Estimates from a network trained on simulations for known or invented materials (not first-principles results):

ML-HSE06 run on Gd3AlO6 (Cmc21), Si on Al's site (remark: further charges may be stable) finished: ε(0/−1) − Ev = 5.3 eV
ML-HSE06 run on NbO₆SbSr (P3̄1c, trigonal), point defect V_Sb (remark: further charges may be stable) finished: ε(0/−1) − Ev = 2.4 eV
ML-r2SCAN with HSE06 band edges run on Li4TiO4 (Cmcm), Sb on Ti's site (remark: further charges may be stable) finished: ε(0/−1) − Ev = 4.5 eV
ML-r2SCAN with HSE06 band edges run on Cu₂O₁₄Sr₉Zn₄ (C2/m, monoclinic), point defect H_O (remark: further charges may be stable) finished: ε(0/−1) − Ev = 3.0 eV
ML-DD-RSH-CAM run on Al4B6O15 (R3), Mg on Al's site (remark: further charges may be stable) finished: ε(0/−1) − Ev = 2.7 eV
ML-HSE06 run on Ca₂GeMg₂Si (P4mm, tetragonal), point defect Hᵢ (remark: further charges may be stable) finished: ε(0/−1) − Ev = 0.2 eV
ML-r2SCAN with HSE06 band edges run on Mg2TiSi2O8 (P4bm), Ti on Si's site (remark: further charges may be stable) finished: ε(0/−1) − Ev = 5.2 eV
ML-r2SCAN with HSE06 band edges run on SSe₇Zn₈ (F4̄3m, cubic), point defect Sb_S (remark: further charges may be stable) finished: ε(0/−1) − Ev = 1.0 eV